Formula  Symmetry  Method  Remark  Result
O2RbTb  R-3m  ML-r2SCANh  without LO-TO splitting  highest Γ-point phonon frequency 478 cm-1
Al3BMg11Pd42  P4/mmm  ML-DFT (r2SCAN)  -  formation energy -0.50 eV per atom